Approximate values from a learned model for possibly hypothetical materials (not simulated directly)

Q: What does ML-DFT (r2SCAN) give for Pd6La2SiB (space group #166)?
A: The formation energy per atom is -0.76 eV atom⁻¹.

Task: estimate the ML-r2SCAN+rVV10 result for 1L-SnS/Zn (10-10).
Answer: unrelaxed work of separation W_sep 0.52 J m⁻²

Q: What does ML-r2SCAN with HSE06 band edges give for the H_{i} defect in CdZnK2F6 (space group #57) (in the growth that favours it most) (remark: further charges may be stable)?
A: The formation energy ΔEf with the Fermi level at the center of the bandgap is 0.83 eV.

Q: What does ML-DFT (r2SCAN) give for AlHoTi4C2 (space group #187)?
A: The modulus of rigidity is 85 GPa.

Q: What does ML-r2SCAN+rVV10 give for amorphous Si33.9Sr3.8O43.6N18.7 (remark: a learned potential made the glass)?
A: The E is 104 GPa.

Q: What does ML-HSE06 + SOC give for Al0.8125Ga0.1875As0.75Sb0.25/In0.4375Al0.5625As, pseudomorphic on CdS0.4375Se0.5625(110) (remark: this method failed a lab check)?
A: The valence band lineup (first layer measured from the second layer) is 0.20 eV.

Task: estimate the ML-hybrid DFT (HSE06) result for Li on Mg's site in CaMgO2 (space group Cmcm) (remark: further charges may be stable).
Answer: (0/-) CTL above the VBM 0.70 eV

Q: What does ML-DFT (r2SCAN) give for the dilute limit of Sc doping in Ir (iridium) (space group #225)?
A: The solution energy E_sol (elemental solute reference) is -2.41 eV.

Q: What does ML-DFT (r2SCAN) give for Pd2Ir12AgCo9 (space group P4mm)?
A: The formation energy per atom is 0.06 eV atom⁻¹.

Task: estimate the ML-DD-RSH-CAM result for P vacancy in AlP2 (space group P43212) (remark: further charges may be stable).
Answer: (+/0) CTL above the VBM 1.15 eV

Q: What does ML-DFT (r2SCAN) give for the (112) facet of TaPOF6 (space group #2)?
A: The VBM depth below vacuum is 8.20 eV.

Task: estimate the ML-DFT (r2SCAN) result for Fr4Se3BrO6F7 (space group #11) (at 300 K).
Answer: lattice thermal conductivity without isotope scattering 0.36 W/(m K)

Task: estimate the ML-HSE06 on a learned potential's paths result for Hg vacancy diffusion in Nb2HgO6 (space group #20) (ion charge: 2, path: the easiest).
Answer: diffusion energy barrier 1.32 eV

Q: What does ML-DFT (r2SCAN) give for Sm2Si2O7 (samarium disilicate) (space group #12)?
A: The formation energy per atom is -3.47 eV atom⁻¹.

Q: What does ML-DFT (r2SCAN) give for MnY6Si2S14 (space group #143) (remark: without LO-TO splitting)?
A: The highest Γ-point phonon frequency is 566 cm⁻¹.

Task: estimate the ML-DFT (r2SCAN) result for a dilute Zr solute in Al (space group Fm-3m).
Answer: solution energy E_sol (elemental solute reference) -1.31 eV